Q: What does ML-DFT-r2SCAN give for cubic MgNb₃C (space group Pm-3m, No. 221)?
A: The energy of formation is -0.13 eV/atom.

Q: What does ML-r2SCAN+rVV10 give for FrRb3Fe8Te12 (space group Cmcm)?
A: The estimated band gap is 0.62 eV.

Task: estimate the ML-DFT-r2SCAN result for trigonal Hf₂PuSi₂ (space group P31m, No. 157).
Answer: phonon-limited resistivity at 300 K 89 μΩ cm

Task: estimate the ML-r2SCAN+rVV10 with HSE06 band edges result for P4/nmm ZrSiS(001) on R-3m CuAlO2(01-12) (remark: this method failed a lab check).
Answer: electron barrier 2.12 eV

Task: estimate the ML-GW (G₀W₀@r2SCAN) result for monoclinic Bi₂O₂(TeO₃) (space group Cm, No. 8).
Answer: estimated band gap 3.37 eV

Q: What does ML-r2SCAN+rVV10 give for I41/amd TaBO4(110) on C2/c V2Se9(110) (remark: this method failed a lab check)?
A: The work of separation is 0.46 J/m².

Q: What does ML-DFT-r2SCAN give for HfTiRh2 (space group I4/mmm)?
A: The energy of formation is -0.82 eV/atom.

Q: What does ML-DFT-r2SCAN give for ZnCu2SiTe2Se2 (space group Cc)?
A: The hole mass is 0.48 m_e.